Output of a DFT surrogate for materials that may not exist (not calculations).

ML-r²SCAN+rVV10 with HSE06 band edges predicts that thallium(0001) on vanadium pentoxide (001) (shcherbinaite type) has an n-SBH of 0.5 eV.
ML-r²SCAN+rVV10 with HSE06 band edges gives La(001) on TiO2(110) (rutile structure) an n-SBH of 0.3 eV.
ML-r²SCAN+rVV10 with HSE06 band edges predicts that tungsten(110) on magnesium tungstate (010) (wolframite type) has an n-SBH of 0.5 eV.
ML-r²SCAN+rVV10 with HSE06 band edges gives lead(111) on lanthanum aluminate (10−10) (rhombohedral perovskite type) an n-SBH of 1.6 eV.
ML-r²SCAN+rVV10 with HSE06 band edges gives In(101) on Li3PO4(010) (lithiophosphate structure) an n-SBH of 4.1 eV.
ML-r²SCAN+rVV10 with HSE06 band edges predicts that indium(101) on lanthanum oxide (0001) (A-type sesquioxide type) has an n-SBH of 1.9 eV.
ML-r²SCAN+rVV10 with HSE06 band edges gives molybdenum(110) on lanthanum gallate (100) (orthorhombic perovskite type) an n-SBH of 1.5 eV.
ML-r²SCAN+rVV10 with HSE06 band edges predicts that nickel(111) on zinc oxide (11−20) (wurtzite type) has an n-SBH of 0.2 eV.
ML-r²SCAN+rVV10 with HSE06 band edges gives AgMg(110) on Ti-terminated calcium titanate (010) (orthorhombic perovskite type) an n-SBH of 0.2 eV.
ML-r²SCAN+rVV10 with HSE06 band edges predicts that aluminum(111) on YLF(112) (scheelite type) has an n-SBH of 3.3 eV.
ML-r²SCAN+rVV10 with HSE06 band edges gives Cu(001) on YPO4(100) (zircon structure) an n-SBH of 3.5 eV.
ML-r²SCAN+rVV10 with HSE06 band edges gives Cu(111) on LiNbO3(11−20) (lithium niobate structure) an n-SBH of 0.8 eV.
ML-r²SCAN+rVV10 with HSE06 band edges predicts that Nb(110) on WO3(001) (monoclinic tungsten trioxide structure) has an n-SBH of 0.0 eV.
ML-r²SCAN+rVV10 with HSE06 band edges predicts that platinum(111) on beryllium oxide (10−10) (wurtzite type) has an n-SBH of 6.2 eV.
ML-r²SCAN+rVV10 with HSE06 band edges predicts that indium(101) on magnesium carbonate (10−14) (calcite type) has an n-SBH of 2.3 eV.
ML-r²SCAN+rVV10 with HSE06 band edges gives CuZn(110) on silica(101) (α-cristobalite structure) an n-SBH of 4.0 eV.